ML estimates for materials that may not exist:

Q: What does ML-DFT (r2SCAN) give for Fe2Cu4Ni8Pt17 intermetallic in No. 65?
A: The reflectivity (550 nm) is 68 %.

Task: estimate the ML-DFT (r2SCAN) result for LuMo6Sn6 intermetallic in No. 191.
Answer: reflectivity (550 nm) 50 %